ML estimates for materials that may not exist

ML-r²SCAN gives Ba3PdGa10O20 (C2/m) an electronic permittivity of 3.79.

ML-r²SCAN gives Sr2Ge3O8 (P6_3mc) an electronic permittivity of 3.37.

ML-r²SCAN gives KSiSb (P21/c) an electronic permittivity by r2SCAN of 7.29.

ML-HSE gives PtGeTeO6 (P-31c) an electronic permittivity of 5.14.

ML-r²SCAN gives CuBeGdLi6SeO5 (P4/nmm) an electronic permittivity by r2SCAN of 4.24.

ML-HSE predicts that TlF (Pbcm) has an electronic permittivity of 4.20.

ML-r2SCAN and r2SCAN+rVV10 gives CuSbTe2 (P63mc) an electronic permittivity of 28.4.

ML-r2SCANh gives magnesium beryllium sulfide (MgBeS2) (P4_12_12) an electronic permittivity of 4.12.

ML-HSE predicts that sodium lithium hafnium nitride (NaLiHfN2) (P3m1) has an electronic permittivity of 5.70.

ML-r2SCANh gives Nb3Sb2As2P3O25 (P1) an electronic permittivity of 3.39.

ML-r2SCAN and r2SCAN+rVV10 predicts that C10H8N2O5 (Cm) has an electronic permittivity of 3.11.

ML-HSE predicts that magnesium mercury selenide (Mg3Hg2Se5) (I-4m2) has an electronic permittivity of 5.87.

ML-r²SCAN gives PbNaIO6 (P6_322) an electronic permittivity of 3.64.

ML-HSE gives V2O5 (vanadia) (C2/c) an electronic permittivity of 6.96.

ML-r²SCAN predicts that potassium aluminum indium sulfide (K2AlInS4) (P-4m2) has an electronic permittivity by r2SCAN of 4.19.

ML-HSE predicts that CsBaN9 (C2/c) has an electronic permittivity of 2.77.

ML-HSE06, on the structure from r2SCAN gives Ba2Si3Te2O12 (Fdd2) an electronic permittivity in HSE06 of 3.15.

ML-r²SCAN gives copper cadmium cobalt sulfide (CuCd2CoS4) (I-42m) an electronic permittivity by r2SCAN of 8.5.

ML-r²SCAN predicts that yttrium zirconium fluoride (YZrF7) (P2_1) has an electronic permittivity of 2.22.

ML-HSE06, on the structure from r2SCAN+U predicts that zirconium nickel mercury oxide (ZrNi6HgO9) (P4_2/nmc) has an electronic permittivity of 5.22.

ML-HSE predicts that copper calcium oxide (CuCaO2) (R-3m) has an electronic permittivity of 4.02.

ML-r²SCAN predicts that calcium manganese gallium sulfide (Ca2MnGaS5) (P2_1) has an electronic permittivity of 6.82.

ML-r²SCAN gives potassium barium telluride (K2Ba2Te3) (R-3m) an electronic permittivity by r2SCAN of 4.37.

ML-r²SCAN predicts that potassium strontium dysprosium oxide (K3SrDy3O8) (C222) has an electronic permittivity by r2SCAN of 3.36.

ML-r2SCAN and HSE06 gives Nb2Gd2SiGeN8 (C2) an electronic permittivity of 7.18.

ML-r²SCAN predicts that NH4B3O5 (C2/c) has an electronic permittivity of 2.58.

ML-r2SCANh predicts that Pd3SnO8 (P21/m) has an electronic permittivity of 7.48.

ML-HSE predicts that Ag3Al2Ca6Na9Sb10 (P1) has an electronic permittivity of 9.2.

ML-r²SCAN gives calcium magnesium sulfide (Ca4MgS5) (I4/m) an electronic permittivity by r2SCAN of 4.73.

ML-r2SCAN+U and HSE06 predicts that bismuth chromium rhodium oxide (Bi2CrRhO6) (Cc) has an electronic permittivity of 7.10.

ML-HSE predicts that Ag2CdSnS4 (I-42m) has an electronic permittivity of 6.02.

ML-HSE predicts that VTeAsWS4O4 (P-1) has an electronic permittivity of 6.40.